Surrogate-model predictions

TaB$_{2}$(10$\bar{1}$2) on an Y$_{2}$BiO$_{2}$(103) substrate / surrogate r2SCAN+rVV10 / work of separation per unit area 1.95 J m⁻²
Mo$_{5}$Si$_{3}$(101) on an IrAs$_{3}$(110) substrate / surrogate r2SCAN+rVV10 (remark: this method failed a lab check: work of separation) / work of separation per unit area 3.39 J m⁻²
Nb$_{5}$Se$_{4}$(110) on a B(11$\bar{2}$0) substrate / surrogate r2SCAN+rVV10 (remark: this method failed a lab check: work of separation) / work of separation per unit area 1.64 J m⁻²
tetragonal BaTiO$_{3}$(110) on an Al$_{2}$TiO$_{5}$(010) substrate / surrogate r2SCAN+rVV10 / work of separation per unit area 1.37 J m⁻²
Y$_{2}$C(0001) on a Ce$_{2}$N$_{2}$Se(01$\bar{1}$1) substrate / surrogate r2SCAN+rVV10 (remark: this method failed a lab check: work of separation) / work of separation per unit area 2.18 J m⁻²
YI$_{3}$(0001) on a CaCrO$_{4}$(100) substrate / surrogate r2SCAN+rVV10 / work of separation per unit area 0.27 J m⁻²
Ni(111) on a BaAgSb(10$\bar{1}$2) substrate / surrogate r2SCAN+rVV10 (remark: this method failed a lab check: work of separation) / work of separation per unit area 1.93 J m⁻²
CdTe(110) on an Ag$_{2}$MoO$_{4}$(110) substrate / surrogate r2SCAN+rVV10 / work of separation per unit area 0.66 J m⁻²